Every entry in this file is a machine-learned estimate of what the listed functional would return, not a calculated or measured result. Some random noise has been added.

Note on lanthanum scandate (010) (orthorhombic perovskite type) coated with niobium(110), with 10.7 atoms of zirconium per square nanometre at the boundary (remark: this method failed a lab check: a work of adhesion's change between two substrates): relaxed interfacial work of separation with ML-predicted r2SCAN+rVV10 is 2.39 J m-2.
In the case of molybdenum monocarbide (101̄0) (tungsten carbide type) covered first with 8.5 atoms/nm² of boron and then with barium(110) (remark: not checked against measurements), the work of separation (relaxed separated slabs minus the joined interface, per unit area, with the impurity on its preferred side) from ML-predicted DFT-r2SCAN is about 2.4 J m-2.
[ML-predicted DFT-r2SCAN] The relaxed separation energy per unit area for the niobium(110)/zirconia(100) (polar orthorhombic hafnia structure) interface with 10.4 atoms of hydrogen per square nanometre (remark: not checked against measurements) is 1.4 J m-2.
Method: ML-predicted DFT-r2SCAN; property: work of separation after relaxation; structure: silver(111) on ditungsten carbide (101) (ζ-Fe2N type) with 8.2 atoms of carbon per square nanometre trapped beneath the film (remark: not checked against measurements); value: about 1.2 J m-2.
For the relaxed adhesion energy (work per area to split the interface, minimized over which surface keeps the impurity) of the tungsten(110)/iridium oxide (100) (rutile type) stack with 2.4e14 sulfur atoms per square centimetre between the layers (remark: not checked against measurements), ML-predicted DFT-r2SCAN yields 2.8 J m-2.
Property: relaxed work of separation (impurity left on the energetically preferred surface); system: the bismuth(0001)-on-Al-terminated vanadium aluminum carbide (0001) (211 MAX type) interface carrying 2.6 atoms/nm² of nitrogen (remark: this method has passed no lab check, and failed one on pairs that react); ML-predicted r2SCAN+rVV10 value: 0.60 J m-2.
Estimated interfacial work of separation (both surfaces relaxed, impurity retained by the one that binds it more strongly) for palladium(111) on strontium stannate (001) (orthorhombic perovskite type) with 5.4e14 atoms/cm² of fluorine trapped beneath the film (remark: not checked against measurements) (ML-predicted DFT-r2SCAN): 2.0 J m-2.
The ML-predicted DFT-r2SCAN functional places the interfacial work of separation (both surfaces relaxed, impurity retained by the one that binds it more strongly) for magnesium fluoride (110) (rutile type) covered first with 1.0e15 atoms/cm² of nitrogen and then with nickel monoaluminide (110) (remark: not checked against measurements) at 0.3 J m-2.
We consider a layer of rhodium(111) on a substrate of PdCoO₂(011̄2) (delafossite type) with zirconium at an areal density of 4.4 nm^-2 sandwiched between them (remark: not checked against measurements), for which the ML-predicted DFT-r2SCAN relaxed interfacial work of separation is 2.3 J m-2.
The table lists the ML-predicted r2SCAN+rVV10 relaxed work of separation (cost per unit area of detaching the film, with the impurity on the more favourable face) for an overlayer of cobalt(0001) on dimolybdenum carbide (101) (ζ-Fe2N type) with hydrogen at an areal density of 11.8 nm^-2 at the buried interface (remark: this method has passed no lab check, and failed one on pairs that react) as 2.7 J m-2.
